Surrogate-model predictions

At the estimated r2SCAN+rVV10 level, CuPd (110) on top of TiSi$_2$ (111) (C54 structure) (remark: this method has passed no lab check, and failed one on pairs that react) shows an ideal work of separation (W$_{sep}$) of 3.35 J/m^2. According to estimated r2SCAN+rVV10, P63/mcm Sc5Si3(0001) on P-3m1 Er2O2Se(0001) (remark: this method failed a lab check: work of separation) has a separation work of 1.91 J/m^2. According to estimated r2SCAN+rVV10, Cd (0001) on top of B$_2$O$_3$ (01$\bar{1}$1) (trigonal boria structure) (remark: this method failed a lab check: a work of adhesion's change between two substrates) has an ideal work of separation (W$_{sep}$) of 0.25 J/m^2. At the estimated r2SCAN+rVV10 level, antiperovskite Ti$_3$InN (111) grown on cubic CsF (100) (remark: this method failed a lab check: work of separation) shows a separation work of 0.36 J/m^2. According to estimated r2SCAN+rVV10, I4/mmm In(101) on C2/m NbTe2(20-1) has a separation work of 0.66 J/m^2. At the estimated r2SCAN+rVV10 level, trigonal MgCl$_2$ (0001) grown on half-Heusler YPtSb (110) shows a separation work of 0.32 J/m^2. According to estimated r2SCAN+rVV10, marcasite-type OsSb$_2$ (110) grown on cubic BaF$_2$ (110) has a separation work of 0.35 J/m^2. At the estimated r2SCAN+rVV10 level, hexagonal NbN (10$\bar{1}$0) grown on cubic ZnGa$_2$O$_4$ (100) (remark: this method failed a lab check: work of separation) shows a separation work of 1.54 J/m^2. At the estimated r2SCAN+rVV10 level, rhombohedral Sr$_2$NI (10$\bar{1}$1) grown on rhombohedral Al$_2$O$_3$ (11$\bar{2}$3) shows a separation work of 1.01 J/m^2. At the estimated r2SCAN+rVV10 level, cubic Ba$_3$SnO (110) grown on perovskite NdRhO$_3$ (100) (remark: this method failed a lab check: work of separation) shows a separation work of 1.99 J/m^2. At the estimated r2SCAN+rVV10 level, orthorhombic FeP$_2$ (101) grown on orthorhombic K$_2$PtS$_2$ (011) shows a separation work of 0.52 J/m^2. According to estimated r2SCAN+rVV10, Fm-3m ZrC(100) on R-3m AgInO2(01-12) (remark: this method failed a lab check: work of separation) has a separation work of 2.02 J/m^2. At the estimated r2SCAN+rVV10 level, P63/mmc TiSe(10-10) on Fd-3m LiGa(100) shows a separation work of 1.13 J/m^2. At the estimated r2SCAN+rVV10 level, Pb (111) on top of TiB (101) (FeB structure) (remark: this method has passed no lab check, and failed one on pairs that react) shows an ideal work of separation (W$_{sep}$) of 1.94 J/m^2. According to estimated r2SCAN+rVV10, Fm-3m TiC(100) on I4/mcm V5Si3(110) has a separation work of 3.51 J/m^2. According to estimated r2SCAN+rVV10, orthorhombic InI (010) grown on cubic CaO (100) has a separation work of 0.43 J/m^2. According to estimated r2SCAN+rVV10, tetragonal Nb$_3$B$_2$ (110) grown on hexagonal Cr$_2$AlC (0001) has a separation work of 5.22 J/m^2. At the estimated r2SCAN+rVV10 level, cubic NiAl (110) grown on tetragonal Ba$_2$ZrO$_4$ (001) (remark: this method failed a lab check: work of separation) shows a separation work of 1.26 J/m^2. According to estimated r2SCAN+rVV10, Ca (111) on top of ZrO$_2$ (101) (tetragonal zirconia structure) (remark: this method failed a lab check: a work of adhesion's change between two substrates) has an ideal work of separation (W$_{sep}$) of 1.07 J/m^2. At the estimated r2SCAN+rVV10 level, I4/mcm Mo5Si3(110) on Fm-3m Pb(110) shows a separation work of 2.06 J/m^2. According to estimated r2SCAN+rVV10, P63/mmc Sr(10-10) on Fm-3m RbBr(100) (remark: this method failed a lab check: work of separation) has a separation work of 0.23 J/m^2. At the estimated r2SCAN+rVV10 level, orthorhombic Pd$_3$S (001) grown on bcc W (110) shows a separation work of 3.9 J/m^2. At the estimated r2SCAN+rVV10 level, Pm-3n V3Si(100) on Pm-3m Ca3PN(100) (remark: this method failed a lab check: work of separation) shows a separation work of 2.31 J/m^2. At the estimated r2SCAN+rVV10 level, fluorite-type PrH$_2$ (110) grown on orthorhombic BaGeO$_3$ (001) (remark: this method failed a lab check: work of separation) shows a separation work of 0.94 J/m^2. At the estimated r2SCAN+rVV10 level, Cu (111) on top of LiGaO$_2$ (010) (β-NaFeO2 structure) (remark: this method failed a lab check: a work of adhesion's change between two substrates) shows an ideal work of separation (W$_{sep}$) of 1.29 J/m^2. At the estimated r2SCAN+rVV10 level, P4/nmm ZrS(001) on Pnnm PtGe2(010) shows a separation work of 1.25 J/m^2. At the estimated r2SCAN+rVV10 level, cubic Sc$_3$InN (100) grown on tetragonal AgYTe$_2$ (001) (remark: this method failed a lab check: work of separation) shows a separation work of 1.5 J/m^2. According to estimated r2SCAN+rVV10, I4/mcm V5Si3(110) on Pm-3m Cu3Au(111) has a separation work of 3.55 J/m^2. According to estimated r2SCAN+rVV10, C15 YNi$_2$ (100) grown on tetragonal W$_5$Si$_3$ (100) has a separation work of 3.13 J/m^2. At the estimated r2SCAN+rVV10 level, Cmce Ga(111) on C2/m Ni3Sn4(001) shows a separation work of 1.71 J/m^2. According to estimated r2SCAN+rVV10, monoclinic SrGa$_4$O$_7$ (001) grown on cubic Ag$_2$O (110) has a separation work of 1.04 J/m^2. According to estimated r2SCAN+rVV10, Fm-3m PaAs(100) on P63/mmc NbSe2(0001) has a separation work of 1.65 J/m^2.